Estimates, from a fitted model

# ML-estimated Young modulus [GPa]; ML-estimated Debye characteristic temperature [K]; ML-estimated volume per atom [Å³]; ML-estimated bulk modulus [GPa]; ML-estimated highest optical mode frequency [cm-1]
Ti3CrSi4 is 269, 620, 14.0, 153, 460
Ba0.92Ni4Sn7.28Sb4.72 is 109, 260, 23, 84, 210
Ba3Sc4Ga12Se4S23 is 65, 280, 23, 47.5, 420
LaHo2VO7 is 151, 390, 13.8, 119, 860
W0.2Mo0.8C is 585, 750, 10.3, 368, 700
Ga2Sn is 59, 220, 22, 56, 180
Mn0.03V0.97Si is 274, 640, 13.2, 176, 500
KCsCO3 is 28.0, 220, 18.4, 28.1, 1400